Neural-network predictions for materials that may not exist.

* AcWO$_{4}$Cl (C2/m), (001) surface plane, from the bulk band edges: ML-HSE ionisation energy 8.9 eV
* YHf$_{3}$Sc$_{3}$Ta$_{9}$C$_{12}$ (P$\bar{4}$m2): ML-r²SCAN compression modulus 224 GPa
* La$_{0.5}$Y$_{0.5}$Al$_{0.75}$Sc$_{0.25}$O$_{3}$–AgNb$_{0.75}$Ta$_{0.25}$O$_{3}$ heterointerface on a (001) LaGaO$_{3}$ substrate: an ML model of a dielectric-dependent hybrid+SOC (remark: this method failed a lab check) VBO (La$_{0.5}$Y$_{0.5}$Al$_{0.75}$Sc$_{0.25}$O$_{3}$ relative to AgTa$_{0.25}$Nb$_{0.75}$O$_{3}$) -1.0 eV
* crystalline Zr$_{3}$AlHf$_{4}$ on a-ZrO$_{2}$: ML-r²SCAN (remark: a learned potential made the glass; this method failed a lab check) effective work function of the metal on the dielectric 3.6 eV